# A fitted model's guesses for materials that may not exist

## alpha-BaSn(PO4)2, F replacing O, at the allowed chemical potentials that minimize its formation energy
ML-r2SCAN with HSE06 band edges results
remark: further charges may be stable
formation energy with Fermi level in mid gap: 0.4 eV

## Th2Se5 (Pbcn, No. 60), Te replacing Se, at the allowed chemical potentials that minimize its formation energy
ML-r2SCAN with HSE06 band edges results
remark: further charges may be stable
formation energy with Fermi level in mid gap: 0.5 eV

## Ca3Al2As4 (C2/c), As on Ca's site, in the growth that favours it most
ML-r2SCAN+rVV10 with HSE06 band edges results
remark: further charges may be stable
formation energy with Fermi level in mid gap: 1.2 eV

## CdIn4As4S (R3m, No. 160), C replacing As, at the allowed chemical potentials that minimize its formation energy
ML-r2SCAN+rVV10 with HSE06 band edges results
remark: further charges may be stable
formation energy with Fermi level in mid gap: 2.3 eV

## CaSb2O4 (P4_2/mbc, No. 135), Sb antisite on the Ca site, at the allowed chemical potentials that minimize its formation energy
ML-r2SCAN with HSE06 band edges results
remark: further charges may be stable
formation energy with Fermi level in mid gap: 0.6 eV

## Au3SnP7 (P2_1/m, No. 11), Se replacing P, at the allowed chemical potentials that minimize its formation energy
ML-r2SCAN with HSE06 band edges results
remark: further charges may be stable
formation energy with Fermi level in mid gap: 1.4 eV

## BiNbO4 (I41/a), Nb vacancy, in the growth that favours it most
ML-r2SCAN with HSE06 band edges results
remark: further charges may be stable
formation energy with Fermi level in mid gap: 2.1 eV

## Cd21Te14As2Pd3S13 (P-1, No. 2), Br replacing S, at the allowed chemical potentials that minimize its formation energy
ML-r2SCAN+rVV10 with HSE06 band edges results
remark: further charges may be stable
formation energy with Fermi level in mid gap: 0.4 eV

## ordered WSe0.5S1.5 (P3m1, No. 156), Se antisite on the W site, at the allowed chemical potentials that minimize its formation energy
ML-r2SCAN+rVV10 with HSE06 band edges results
remark: further charges may be stable
formation energy with Fermi level in mid gap: 4.0 eV

## InSbSe (Pm, No. 6), N replacing Se, at the allowed chemical potentials that minimize its formation energy
ML-r2SCAN+rVV10 with HSE06 band edges results
remark: further charges may be stable
formation energy with Fermi level in mid gap: 2.3 eV

## Hf2N2Se (P63/mmc), N vacancy, in the growth that favours it most
ML-r2SCAN with HSE06 band edges results
remark: further charges may be stable
formation energy with Fermi level in mid gap: 0.1 eV

## YVO4 (I41/amd), Mo on Y's site, in the growth that favours it most
ML-r2SCAN with HSE06 band edges results
remark: further charges may be stable
formation energy with Fermi level in mid gap: 0.8 eV

## Ga27As26N (P1, No. 1), interstitial Mg, at the allowed chemical potentials that minimize its formation energy
ML-r2SCAN with HSE06 band edges results
remark: further charges may be stable
formation energy with Fermi level in mid gap: 1.4 eV

## Sr2Sn (Pnma), Si on Sn's site, in the growth that favours it most
ML-r2SCAN with HSE06 band edges results
remark: further charges may be stable
formation energy with Fermi level in mid gap: 0.1 eV

## Hg2CdTe2S (Cmc2_1, No. 36), interstitial At
an ML model of the study of a defect (r2SCAN+rVV10, against HSE06's band edges) results
remark: further charges may be stable
defect's formation energy in mid-gap, under the growth that favours it: 1.6 eV

## strontium difluoride (Fm-3m, No. 225), F-site vacancy, at the allowed chemical potentials that minimize its formation energy
ML-r2SCAN with HSE06 band edges results
remark: further charges may be stable
formation energy with Fermi level in mid gap: -2.1 eV